Surrogate-model predictions

compound  space group  system  functional  remark  result
rutile SnO2  P42/mnm  nearest-neighbor pair of an extra, interstitial nickel atom and sodium at a tin site  ML-HSE06  -  complex binding energy, Na_Sn(-2) + Ni_i(+2) → Na_Sn–Ni_i(0) 3.5 eV
wurtzite AlN  -  As_i, q = +1  ML-HSE06  -  diffusion barrier 1.18 eV
low quartz (SiO2)  -  interstitial Cu atom in the first coordination shell of a single K interstitial  ML-predicted HSE06  -  charge-conserving binding energy for Cu_i(+2) + K_i(+1) → Cu_i–K_i(+3) -1.35 eV
alpha-quartz GeO2  P3121  Si on the Ge site beside S at an O site  surrogate HSE06  shallow levels aren't counted  CBM-referenced depth of ε(+2/+1) 4.17 eV
tetragonal SrTiO3  I4/mcm  complex of Fe on the Ti site and substitutional Si on the Sr sublattice  surrogate HSE06  -  charge-neutral pair binding energy 2.37 eV
α-Al2O3  -  Sn_Al-W_Al pair  ML-predicted HSE06  -  binding energy (positive if they attract) (Fermi level at mid-gap) -0.33 eV
Y2O3  -  Mn on Y moving with a neighbouring V_Y in the -1 charge state, bixbyite  surrogate r2SCAN  -  long-range migration barrier 2.7 eV
hafnon, HfSiO4  -  nearest-neighbour configuration of one Mo atom in place of a host Hf atom and an extra Fe atom between lattice sites  ML-estimated HSE06  -  charge-conserving binding energy for Mo_Hf(-1) + Fe_i(0) → Mo_Hf–Fe_i(-1) 1 eV
bromellite (BeO)  -  Ga occupying one Be site in the first coordination shell of a single Li atom replacing Be  estimated HSE06  -  binding energy (positive if they attract) (Fermi level at mid-gap) 0.62 eV
hexagonal GaN  -  Cd_Ga substitution paired with molybdenum at a gallium site  estimated HSE06  shallow levels aren't counted  CBM-referenced depth of ε(0/-1) 0.23 eV
ZnS  F-43m  Sn_int with charge +2, zinc-blende  ML-predicted HSE06  -  migration enthalpy 1.07 eV
sphalerite ZnSe  -  complex of C substituting for Se and an extra, interstitial H atom  estimated HSE06  shallow levels aren't counted  location of ε(+1/0) above the valence band edge 0.16 eV